# Values estimated by a neural network for possibly hypothetical materials

## Ga2Ge2Si4O11(OH)4·2H2O [No. 5]
ML-r2SCAN+U results
shear modulus: 25.5 GPa

## Sr2LaIn [Fm-3m]
ML-r2SCAN results
shear modulus: 16.3 GPa

## cryolite (sodium hexafluoroaluminate)
ML-r2SCAN results
shear modulus: 31.1 GPa

## Sr5Ta6O20 [P-1]
ML-r2SCAN+rVV10 results
shear modulus: 72 GPa